A fitted model's guesses for possibly hypothetical materials (not simulated directly):

Q: What does ML-DFT (r2SCAN) give for WB2 on AlSb(110)?
A: The interface energy per unit area is 1.54 J m-2.